{"compound": "Sc2RuAg", "space_group": "I4/mmm, tetragonal", "method": "ML-r2SCAN", "daylight through a 10 nm film [%]": 32.7}
{"compound": "Nb2MnSb", "space_group": "P4_2/mmc, tetragonal", "method": "ML-r2SCAN", "resistivity times mean free path along worst axis [×10⁻¹⁶ Ω m²]": 25.3}
{"compound": "TlTeBr", "space_group": "P3m1, trigonal", "method": "ML-r²SCAN+rVV10", "distance to the next conduction band [eV]": 1.54}
{"compound": "ordered Rb0.5Li0.5TlCl4", "space_group": "I-4, tetragonal", "method": "ML-r²SCAN+rVV10", "electron mass (in the ab plane) [m_e]": 0.75}
{"compound": "La2SnTe6", "space_group": "P3m1", "method": "ML-r²SCAN+rVV10", "volume [Å³/atom]": 34.7}
{"compound": "BaSi2O2N2", "space_group": "P21/c", "method": "ML-r²SCAN shifted to the HSE06 gap", "Abbe number": 48.5}
{"compound": "InGa5Cu5Rh2W", "space_group": "Pm, monoclinic", "method": "ML-r2SCAN", "elastic constant (C11) [GPa]": 230}
{"compound": "Cu3VTe4", "space_group": "P-43m, cubic", "system": "nitrogen-for-tellurium substitution (N_Te)", "method": "ML-r²SCAN+rVV10 with HSE06 band edges", "remark": "further charges may be stable", "transition level below conduction band (0/-1) [eV]": 1.02}
{"compound": "ZnBeSi2P4", "space_group": "I-4", "method": "ML-r2SCAN", "birefringence": 0.013}
{"compound": "CuInTeS", "space_group": "Cc, monoclinic", "method": "ML-r²SCAN+rVV10 and r²SCAN", "hole polaron mass [m_e]": 0.368}
{"compound": "SmCoSi3", "space_group": "I4mm, tetragonal", "method": "ML-r2SCAN", "remark": "probably metallic, and in good metals electrons carry most of the heat", "minimum lattice thermal conductivity [W/(m K)]": 1.17}
{"compound": "Ba2FeNpO6", "space_group": "P21", "method": "ML-r2SCAN", "electron density of states mass [m_e]": 10.4}